Task: estimate the ML-r2SCAN+rVV10 result for Rb4InI5 (I4).
Answer: hole mass 1.50 m_e

Task: estimate the ML model of a learned potential result for amorphous Si97Y3 oxynitride with 35% N.
Answer: density 2.66 g/cm³

Task: estimate the ML model of a learned potential result for amorphous Si12Te88.
Answer: density 5.29 g/cm³

Task: estimate the ML-r2SCAN with hybrid band edges result for a-BeZrO₃ deposited on monolayer MoS₂ (remark: a learned potential made the glass; this method failed a lab check).
Answer: electron barrier 2.44 eV

Task: estimate the ML-r2SCAN+rVV10 result for CsAcHfS₄ (No. 11).
Answer: predicted band gap 3.00 eV

Q: What does ML-r2SCAN+rVV10 give for I4/mcm Ni2B(110) on I4/mmm Ba4Sb2O(101) (remark: this method failed a lab check)?
A: The work of separation is 1.97 J/m².

Task: estimate the ML-DFT (r2SCAN) result for the (100) surface of Sr14Ca3Si12Pt4 (Im-3).
Answer: work function 2.67 eV

Q: What does ML-r2SCAN+rVV10 give for K₂TlY₂ScS₆ (No. 12)?
A: The shear modulus is 30.6 GPa.